Nb3Sn on Si(001) by ML-r2SCAN meta-GGA -> γ_int 0.50 J/m²
Ti5Ni4As6Pd6Ru4 (#8) by ML-r2SCAN meta-GGA -> formation energy per atom -0.58 eV per atom
barium platinum silicide (BaPt6Si4) (#1) by ML-r2SCAN meta-GGA -> modulus of rigidity 43.9 GPa
Al with W in solid solution (800 K) by ML-r2SCAN meta-GGA -> free energy of grain boundary segregation -0.35 eV
LaScPd2BiSb (P-4m2), La vacancy by ML-HSE06 hybrid DFT (remark: further charges may be stable) -> ε(-/0) − Ev 0.00 eV
La6Sc3In4CuGe4 (#2) by ML-r2SCAN meta-GGA -> predicted energy gap 0.00 eV
I-4 Ni3P(110) on Pnma ZrGe(010), fit 2 by ML-r2SCAN+rVV10 (remark: this method failed a lab check) -> ideal work of separation (W_sep) 2.72 J/m²
Cr2Si9C9P4 (R3m), (01-12) surface by ML-r2SCAN meta-GGA -> energy of hydrogen adsorption with the regularized-restored SCAN (r²SCAN) functional -1.11 eV
Pt2Ge (Fm-3m), (110) surface by ML-r2SCAN meta-GGA -> E_surf 1.28 J/m²
strontium nickelate (SrNiO3) (#185) by ML-r2SCAN meta-GGA -> electronic dielectric permittivity εel (r2SCAN meta-GGA) 5.65
magnesium iridium germanide (Mg4Ir7Ge6) (#71) by ML-r2SCAN meta-GGA -> orientation-averaged linear expansion coefficient α(300 K) 9.7 ×10⁻⁶ K⁻¹
ordered GdBi2I0.5Cl0.5O4 (#156) by ML-r2SCAN+rVV10 -> predicted energy gap 1.33 eV
MgP3O9 (#9) by ML-r2SCAN meta-GGA (remark: without LO-TO splitting) -> highest optical phonon frequency at Γ 1247 cm^-1
1L-Bi2Te3 on a Cd(10-10) electrode by ML-r2SCAN+rVV10 -> unrelaxed work of separation W_sep 0.44 J/m²
intermetallic Pt6GaSn (#123) by ML-DFT (PBEsol) -> predicted energy gap 0.00 eV
ErSb–AlN(0001) interface by ML-r2SCAN with HSE06 band edges (remark: this method failed a lab check; 4f levels left out) -> electron Schottky barrier 2.38 eV
PtPb4–Ge(001) interface by ML-r2SCAN with HSE06 band edges (remark: this method failed a lab check) -> electron Schottky barrier 0.67 eV
intermetallic La3Mo2Sn7 (#65) by ML-r2SCAN meta-GGA -> incompressibility 75 GPa
intermetallic MnCd2Pu4Ti2 (#71) by ML-r2SCAN meta-GGA -> predicted energy gap 0.00 eV
barium silver mercury fluoride (BaAg2HgF6) (#23) by ML-r2SCAN and HSE06 -> optical dielectric constant 2.76
Ga2Ni4Bi2SeS6 (#139) by ML-r2SCAN+rVV10 -> formation energy per atom -0.44 eV per atom
Ca3B2N4 (R-3m), (0001) surface, from the bulk band edges by ML-HSE06 hybrid DFT -> VBM depth below vacuum 4.42 eV
Os3Ni/a-Al2O3 stack by ML-r2SCAN meta-GGA (remark: a learned potential made the glass; this method failed a lab check) -> effective workfunction Φ_eff 4.56 eV
Mo with V in solid solution (650 K) by ML-r2SCAN meta-GGA -> free energy of grain boundary segregation -0.02 eV